Estimates, from a fitted model

# ML-estimated lattice parameter c [ångströms]; ML-estimated thermal conductivity κ [W m⁻¹ K⁻¹]; ML-estimated mean atomic volume [Å³/atom]; ML-estimated melting point [K]; ML-estimated tensile modulus [GPa]
Na5CuSb2 (R-3m): 20.89, 1.4, 27.1, 1025, 34.6
Sr3Al2O5F2 (I4/mmm): 19.41, 3.5, 12.57, 1868, 180
TbMgO2 (P4/mmm): 6.36, 26, 11.99, 2375, 243
RbNaPdC2 (P-3m1): 5.19, 2.9, 22.7, 1076, 42.5
CoBi (P63/mmc): 5.47, 17, 18.53, 1200, 149
Sm2Ru3Cu9P7 (P-6): 3.810, 5.2, 14.35, 1505, 162
PrB2Pt2I (I4/mmm): 8.98, 10, 17.66, 1717, 117
Nb0.963Zr0.107S2 (R3m): 21.60, 4.5, 19.36, 1658, 92
Sn0.96Sb0.04P (P63/mmc): 10.56, 17, 22.8, 839, 90
Eu7Rh3 (P63mc): 6.98, 2.3, 31.0, 968, 33.8
K3Ca3InP4 (P63mc): 7.92, 1.8, 28.0, 1337, 48.6
Sr2Zn3Cl2O4 (I4/mmm): 19.41, 2.1, 16.98, 1408, 77
TbCr2Sb2P2O4 (I4/mmm): 15.83, 3.1, 15.72, 1494, 117
RePd3 (P63/mmc): 6.00, 42, 14.41, 1828, 272
RbCu4Se3 (P4/mmm): 9.63, 2.3, 20.4, 1050, 40.2
Ga1.77Ce0.23CuO4 (I4/mmm): 11.56, 4.5, 10.26, 1628, 206
LaTi2Ge2 (P-3m1): 7.15, 5.5, 20.3, 1914, 135
Zr2GaNi2Sb (I-42d): 10.64, 6.2, 17.93, 1663, 175
Bi2RuNd6 (P-62m): 5.65, 1.7, 29.6, 1418, 63
AlLa3MnSe7 (P63): 6.14, 1.0, 25.6, 1570, 68
NaSrBi (P4/nmm): 6.78, 1.5, 33.4, 1238, 43.8
Fe0.96Mn0.04F2 (P42/mnm): 3.798, 4.1, 12.18, 1337, 91
GdAgO2 (P-421m): 13.26, 4.1, 17.05, 1915, 84
KSmSe2 (R-3m): 24.08, 2.6, 29.9, 1691, 58
Li2ZnNiF6 (R-3m): 14.69, 2.6, 10.34, 1148, 100
CaDyAs2 (P4/nmm): 10.56, 9, 24.1, 1899, 94
CdSiHo (I4/mmm): 5.10, 6.0, 21.1, 1626, 132
Au3CoHo8 (P63mc): 6.16, 1.0, 24.9, 1341, 67
Fe0.33Re0.67 (P63/mmc): 6.40, 26, 13.58, 2362, 394
PrPt2Ga2C (I4/mmm): 10.44, 9, 16.47, 1650, 155